Estimates, from a fitted model

Columns: ML-estimated lattice thermal conductivity [W m⁻¹ K⁻¹]; ML-estimated bulk modulus [GPa]; ML-estimated Debye temperature [kelvins]
BaBe4Si2As6: 5.9 67 370
TbGa₄Pd: 3.2 94 290
SiSbSe₃: 1.4 33.3 200
In₂TeRu: 1.6 70 200
Ba₃BSb₃ (Cmce): 0.9 27.4 160
Al₀.₀₈In₀.₉₂As: 12 60 250
K₃InSb₂: 0.63 18.1 170
GeTe₃Bi: 0.73 34.9 160
NaLiS0.85O0.15: 3.0 38.5 450
BeGe6S4Te3: 1.2 34.2 220
CrGeSn₃: 1.4 71 230
In19As10Br18: 1.7 24.0 160
Co₀.₈Ag₀.₂Si₂: 15 164 520
K₀.₉Rb₀.₁HgSb: 0.59 23.1 140
As₂Be₂Sr: 11 69 390
CrGe0.2Si0.8Te3 (R-3): 1.7 36.3 220
Cs₃Tm₃AsP₃: 1.4 30.7 170
Ca2YbTi6Sb4: 4.0 74 270
Sr₀.₁₉₆Ca₀.₇₈₄Fe₄Sb₁₂.₀₈: 1.5 88 290
CeCsO2: 2.9 63 260
HfGe₂Ir: 3.6 174 290
BaEuAs₂: 1.2 42.7 200
ZnAgP: 1.3 83 280
YbCd₂N₂: 6.0 116 320